Crystal  Symmetry  Case  Method  Remark  Result
V₃Sn (110)/CuAlTe₂ (110)  -  -  ML-r²SCAN+rVV10  this method failed a lab check  work of separation W_sep 3.01 J/m²
zirconium diphosphide  Pnma  Zr_P + P_Zr antisite pair, charge: 0  ML-r²SCAN  -  swap energy ΔE_swap for two nearby atoms 3.60 eV
4H-SiC (0001) contacted by VNi₂Ga  -  -  ML-r²SCAN with HSE06 band edges  this method failed a lab check  n-type barrier height 1.01 eV
β-Al0.75In0.25GaO3/β-Al1.5In0.5O3 on β-AlGaO3(−201)  -  -  an ML model of a dielectric-dependent hybrid with spin–orbit coupling  this method failed a lab check  valence band discontinuity ΔE_v (positive if higher in the first layer) 0.08 eV